None of the values below was calculated or measured; each is a machine-learned estimate of what the named method would yield. Some random noise has been added.

With exchange and correlation described by estimated r2SCAN, the relaxed film-substrate work of separation for the Pt (001)/SiO₂ (111) (α-cristobalite type) junction incorporating Al impurities at 6.7e14 cm⁻² (remark: not checked against measurements) is 1.0 J/m².
Within the estimated HSE06 approximation, the association energy for neutral pair from neutral constituents (positive if bound) for a magnesium–sulfur defect pair (Mg_{Ge}–Sᵢ) in α-germanium takes the value about 1.5 eV.
The short answer is that the estimated r2SCAN interfacial dopant segregation energy for the Al_Ge substitutional defect at the buried interface of YSi-covered Ge (110) (remark: an idealized interface) is about -0.99 eV.
For reference, the estimated HSE06 binding energy of the complex for neutral pair from neutral constituents (> 0 is attractive) for a Mn–Ru defect pair (Mnᵢ–Ruᵢ) in 2H-moly disulfide (No. 194) is about 1.52 eV.
The segregation energy (minimum dopant energy over interface sites minus its energy within the semiconductor) obtained with estimated r2SCAN for an interstitial Co atom in the interfacial region of Pt₂Si (ThH2 type)/Si (110) (remark: an idealized interface) is -1.1 eV.
Question: For Zn at the B position paired with a native B interstitial in zinc blende BN, what is the binding energy (positive if they attract) (between neutral defects) in estimated HSE06? Answer: 4.3 eV.
Question: For As incorporated on the N sublattice next to La incorporated on the Al sublattice (As_{N}–La_{Al}) in wurtzite aluminium nitride (P63mc), what is the E_b for neutral defects (isolated defects minus complex) in estimated HSE06? Answer: -0.3 eV.
For the Cr interstitial trapped by the Zn2V cluster in diamond-cubic germanium (Fd-3m, no. 227), the estimated HSE06 sequential binding energy (energy with which the preformed neutral cluster holds one further neutral interstitial) is 2.3 eV.
Here the impurity-modified work of separation for the Au (001)/In₂O₃ (110) (bixbyite type) stack with 13.8 atoms of O per square nanometre between the layers (remark: this method failed a lab check: a work of adhesion's change between two substrates) is given by estimated r²SCAN+rVV10 as 0.66 J/m².
The estimated HSE06 result for the binding energy (positive if they attract) (between neutral defects) of Bi on Mg's site next to interstitial Li in MgO (Fm-3m) is about 0.4 eV.
When substitutional S neighboring substitutional Pt in diamond-cubic Ge (Fd-3m, #227) is treated with estimated HSE06, the Eb for neutral defects (positive if bound) is 1.6 eV.
For reference, the estimated HSE06 Eb (neutral pair from neutral constituents, energy cost of separating the pair) for Co on Si's site next to Cr on Si's site in diamond cubic Si (Fd-3m) is 1.47 eV.
The interface segregation energy for the Mo₈P₅/Si (111) interface with substitutional B on the Si site (remark: an idealized interface), according to estimated r2SCAN, is -0.11 eV.
At the estimated r²SCAN+rVV10 level, the work of adhesion (energy per area to part the interface into relaxed surfaces, leaving the impurity where the energy is lower) for the Au (111)/rutile-structured SnO₂ (101) boundary decorated with Si at a dose of 1.8e14 cm^-2 (remark: this method failed a lab check: a work of adhesion's change between two substrates) is 0.43 J/m².
When CuPd (110) bonded to Hf-terminated orthorhombic perovskite-structured SrHfO₃ (101) with 0.90 ML of F in between (remark: this method failed a lab check: a work of adhesion's change between two substrates) is treated with estimated r²SCAN+rVV10, the relaxed interfacial work of separation is about 1.6 J/m².
